(012) Li<sub>2</sub>(NH<sub>3</sub>)Te surface (P-1) by ML-r2SCAN → ionization energy 4.66 eV
CoSn3Se4 (P21/m), (100) surface by ML-r²SCAN+rVV10 → ionization energy 4.70 eV
Ag<sub>2</sub>SiO<sub>3</sub> (silver metasilicate) (Cmc2<sub>1</sub>), (110) surface by ML-r2SCAN → ionization energy 6.03 eV
(100) SrZnGa<sub>4</sub>O<sub>8</sub> surface (Fd-3m) by ML-r2SCAN → ionization energy 5.51 eV